# Values estimated by a neural network for known or invented materials (not simulated directly)

orthorhombic FeN2Na3 [Ibam, #72], pair of Fe_Na and Na_Fe antisite defects, charge: 0 by ML-r2SCAN -> defect formation energy E_form of a closely spaced antisite pair 2.11 eV
orthorhombic Ba2SbSe5Te [Cmc2_1, #36] by ML-r2SCAN+rVV10 (remark: without LO-TO splitting) -> highest Γ-point phonon frequency 225 cm⁻¹
MgVRuIr [F-43m] by ML-r2SCAN -> K_0 227 GPa
monoclinic La6NS2Sb3 [C2/m, #12] by ML-r2SCAN+rVV10 -> ΔE_f -1.77 eV atom⁻¹
monoclinic IrMgMo2O7Sc [P2_1, #4] by ML-HSE06 -> ε_∞ 5.70
amorphous As15Si10Sb6Te22S47 by ML-r2SCAN+D3 (remark: a learned potential made the glass) -> estimated gap without tail states 1.59 eV
tetragonal Mo2NdO8Rb [P-4m2, #115] by ML-r2SCAN (remark: without LO-TO splitting) -> highest Γ-point phonon frequency 948 cm⁻¹
amorphous antimony-tellurium-selenium (33 at.% Sb, 47 at.% Te and 20 at.% Se) by an ML model of a learned potential -> specific mass 5.80 g cm⁻³
orthorhombic CaFHS [Pnma, #62] by ML-HSE06 -> estimated energy gap 4.71 eV
crystalline IrC–a-ZrO2 interface by ML-r2SCAN (remark: a learned potential made the glass; this method failed a lab check) -> effective work function 4.53 eV
orthorhombic La3Pd4Sr [Cmcm, #63] by ML-r2SCAN -> room-temperature resistivity 31.7 μΩ·cm
fcc silver, dilute Si dopant by ML-r2SCAN -> enthalpy of dissolution of the solute from its elemental form 0.88 eV
tetragonal NOScZn [P-4, #81], B incorporated on the Zn sublattice by ML-HSE06 (remark: further charges may be stable) -> (+/0) thermodynamic transition level above the valence band edge 3.21 eV
orthorhombic Dy4O5 [Cmcm, #63] by ML-r2SCAN+U and HSE06 -> ε_∞ 5.34
CsLi6Ag2Sb3Te12 [I-42m] by ML-HSE06 -> estimated energy gap 1.20 eV
SrZr0.25Hf0.75O3/La0.5Bi0.5In0.5Y0.5O3 heterostructure on a (001) SrHf0.25Ti0.75O3 substrate by an ML model of a dielectric-dependent hybrid+SOC (remark: this method failed a lab check) -> ΔE_v (SrZr0.25Hf0.75O3 relative to La0.5Bi0.5In0.5Y0.5O3) -1.27 eV
Mo on 4H-SiC (000-1) by ML-r2SCAN with HSE06 band edges (remark: this method failed a lab check) -> Schottky barrier height for electrons 1.29 eV
orthorhombic AuBaMn2Pt(001) surface [Fddd, #70] by ML-r2SCAN -> surface energy 0.87 J m⁻²
orthorhombic N4Na2NiO12 [Cmc2_1, #36] by ML-r2SCAN -> ΔE_f -0.77 eV atom⁻¹
tetragonal tin [I4_1/amd, #141], dilute Ba dopant by ML-r2SCAN -> enthalpy of dissolution of the solute from its elemental form -1.16 eV
UY3O10 [P-1] by ML-r2SCAN+U -> shear modulus G 51 GPa
triclinic Bi2FeGaO6(110) surface [P1, #1], from the bulk band edges by ML-r2SCAN -> E_vac − E_VBM 5.51 eV
Be6BC2 [Immm], B and Be on each other's sites, charge: 0 by ML-r2SCAN -> defect formation energy E_form of a closely spaced antisite pair 1.01 eV
hexagonal CuMg2P3Sr2 [P6_3/mmc, #194] by ML-r2SCAN -> hole eff. mass 0.48 m0